ML estimates for materials that may not exist (not simulated directly):

With an ML model of a learned potential, we obtain for amorphous Sc72Mg14Ta14 oxide a mass density of 4.61 g/cm^3.